Approximate values from a learned model for materials that may not exist.

Calculations on a neutral Rh vacancy in Mn2RhAu6 (P4mm) (Rh-rich) with ML-r2SCAN yield an E<sub>f</sub> of 0.7 eV.